Task: estimate the ML-r2SCAN result for a dilute Y solute in Sn in Fd-3m.
Answer: heat of solution with respect to the pure elemental solute 0.1 eV

Task: estimate the ML-r2SCAN result for CaI2 in Pbca.
Answer: B0 20 GPa

Task: estimate the ML-r2SCAN+rVV10 result for a (001) slab of Ag2HgSiS4 in I-42m.
Answer: VBM depth below vacuum 5.3 eV

Task: estimate the ML-r2SCAN result for Zr3Ni4Bi4 in I-42m.
Answer: isotopically pure average lattice thermal conductivity at 300 K (r2SCAN, BTE) 7 W/(m K)

Task: estimate the ML-r2SCAN result for Fe3Tc on amorphous Al2O3 (remark: a learned potential made the glass).
Answer: unrelaxed work of separation 2.0 J/m²

Task: estimate the ML-r2SCAN+rVV10 with HSE06 band edges result for a F atom occupying a Se lattice site (F_{Se}) in MgBeTeSe in R3m (in the growth that favours it most) (remark: further charges may be stable).
Answer: formation energy with the Fermi level at midgap 1.7 eV

Q: What does ML-r2SCAN+rVV10 with HSE06 band edges give for monolayer antimonene on TiC(100) (remark: this method failed a lab check)?
A: The Ec − EF at the interface is 0.9 eV.

Task: estimate the ML-r2SCAN result for HfZrAsP in P6_3mc.
Answer: B0 138 GPa

Task: estimate the ML-r2SCAN+rVV10 with HSE06 band edges result for Pa-3 MgTe2(110)/I4/mmm Ca4Sb2O(001).
Answer: Ev(MgTe2) - Ev(Ca4Sb2O) -0.6 eV

Q: What does ML-r2SCAN give for a (112) slab of CaHfNi2Sb2 in P-4m2 (from the bulk band edges)?
A: The VBM depth below vacuum is 3.9 eV.

Task: estimate the ML-r2SCAN result for HfC/c-BN(110).
Answer: interface energy per unit area 3.7 J/m²

Task: estimate the ML-r2SCAN+rVV10 result for a (001) slab of RaSiP2 in C2/c.
Answer: specific surface energy 0.7 J/m²

Q: What does ML-r2SCAN give for MgCa2O4 in P21?
A: The isotopically pure average lattice thermal conductivity at 300 K (r2SCAN, BTE) is 6 W/(m K).

Task: estimate the ML-r2SCAN result for La3ScZn8Pt2 in P-3m1.
Answer: heat of formation -0.6 eV atom⁻¹

Task: estimate the ML-r2SCAN+U result for Cu5Co3GaAlO10 in R3m.
Answer: heat of formation -1.4 eV atom⁻¹

Task: estimate the ML-r2SCAN result for SrAgAsO4 in Cmcm.
Answer: εs 11

Q: What does ML-r2SCAN give for the (001) surface of Sr3Cu2Al2O5S2 in I4/mmm?
A: The VBM depth below vacuum is 4.5 eV.

Q: What does ML-r2SCAN+rVV10, quasi-harmonic to first order give for Li6YGe2Sb7Te14Se3 in C2/m?
A: The mean linear thermal expansion coefficient at 300 K from r2SCAN is 22 10⁻⁶/K.

Q: What does ML-r2SCAN give for a (102) slab of La2Ho2Zr4Al13TlPt7 in P4/mmm?
A: The workfunction is 3.8 eV.

Task: estimate the ML-r2SCAN result for Ba3IrN3 in P6_3/m.
Answer: room-temperature resistivity 169 μΩ·cm

Q: What does ML-r2SCAN give for La5PtAl2 in Pbam?
A: The B0 is 45 GPa.

Q: What does ML-r2SCAN give for Hg2HfCeS6 in Cm?
A: The εs is 27.

Q: What does ML-HSE06 give for an As atom occupying a Se lattice site (As_{Se}) in Ga2Se3 in Cc (remark: further charges may be stable)?
A: The (0/-) CTL above the VBM is 0.5 eV.

Q: What does ML-r2SCAN give for the (120) surface of BaCaZn2 in Amm2?
A: The workfunction is 2.6 eV.

Task: estimate the ML-r2SCAN result for RbGaW2O8 in P-3m1.
Answer: conduction-band effective mass 5 m_0

Q: What does ML-r2SCAN+U give for CrFe22ReP2O40 in P-3 (remark: without LO-TO splitting)?
A: The highest optical phonon frequency at Γ is 871 cm⁻¹.

Q: What does ML-r2SCAN+rVV10 give for La4AlIn3Bi8Pd4Au6 in P-4m2?
A: The modulus of rigidity is 24 GPa.

Task: estimate the ML-r2SCAN+rVV10 result for amorphous SiBMgOxNy (Si:B:Mg = 76:20:4, O:N = 33:67) (remark: a learned potential made the glass).
Answer: ΔEf -1.6 eV atom⁻¹

Task: estimate the ML model of a dielectric-dependent hybrid+SOC result for β-Al0.25In0.25Ga1.5O3/β-In0.25Ga1.75O3 on β-Al0.5Ga1.5O3(010) (remark: this method failed a lab check).
Answer: Ev(β-Al0.25In0.25Ga1.5O3) - Ev(β-In0.25Ga1.75O3) 0.0 eV

Task: estimate the ML-HSE06+SOC result for Zn0.9375Cd0.0625Se0.625Te0.375/In0.25Al0.75As0.8125Sb0.1875 on a (001) In0.625Ga0.375As substrate (remark: this method failed a lab check).
Answer: Ec(In0.25Al0.75As0.8125Sb0.1875) - Ec(Zn0.9375Cd0.0625Se0.625Te0.375) 0.2 eV

Task: estimate the ML-r2SCAN with HSE06 band edges result for TiPdGe/ZnO(10-10) (remark: this method failed a lab check).
Answer: Ec − EF at the interface -0.2 eV

Task: estimate the ML-HSE06+SOC result for In0.3125Ga0.6875As/In0.625Al0.375P on a (001) InP substrate (remark: this method failed a lab check).
Answer: Ec(In0.625Al0.375P) - Ec(In0.3125Ga0.6875As) 0.8 eV